Estimates from a network trained on simulations for possibly hypothetical materials

At the ML-r²SCAN level, Ag2ScLuS4 [I-4, No. 82] shows a shear modulus of 11 GPa.
According to ML-r²SCAN, Hf3SnCN [P-3m1, No. 164] has a shear modulus of 113 GPa.
At the ML-r²SCAN level, ScIrPtRh [I-4m2, No. 119] shows a shear modulus of 116 GPa.
At the ML-r²SCAN level, BaMg3O4 [Cmmm, No. 65] shows a shear modulus of 58 GPa.
According to ML-r²SCAN, Cr2HfO8 [P-3m1, No. 164] has a shear modulus of 18 GPa.
According to ML-r2SCAN+U, Li5CuCo3Si3O12 [Pc, No. 7] has a shear modulus of 43 GPa.
According to ML-r²SCAN, CrPd3Au4 [Immm, No. 71] has a shear modulus of 44 GPa.
According to ML-r²SCAN, CaGdO2 [R-3m, No. 166] has a shear modulus of 82 GPa.